non-crystalline NiMgP (atomic ratio Ni:Mg:P = 51:34:15) by ML-DFT-r2SCAN (remark: a learned potential made the glass; the modulus is about 15% above a fully relaxed glass's) => E 90 GPa
La3RuS3Pd2 (P-62m) by ML-DFT-r2SCAN => estimated VBM–CBM gap 0.00 eV
amorphous SiO2/HfO2 with an oxide layer of 75% Tb and 25% Pb by ML-DFT-r2SCAN (remark: a learned potential made the glass; this method failed a lab check; the HfO2 is largely crystalline) => Vth shift -0.566 V
Ti5As5S8 (P3), (0001) surface by ML-r²SCAN+rVV10 => electron work function 5.63 eV
BaPbSm2Ga2O8 (P2/m), (001) surface by ML-DFT-r2SCAN => surface energy 0.81 J/m2
BiOBr monolayer contacted by PtTe2 by ML-r²SCAN+rVV10 => unrelaxed work of separation W_sep 0.22 J/m2
GaGeS (R-3m), 300 K by ML-r²SCAN+rVV10 => isotopically pure lattice thermal conductivity 17.4 W/(m K)
Ti–Ta–Zr–Al–O glass (23.99 at.% Ti, 6.16 at.% Ta, 1.62 at.% Zr, 0.65 at.% Al and 67.59 at.% O) by ML-r²SCAN+rVV10 (remark: a learned potential made the glass) => dens. 4.95 g/cc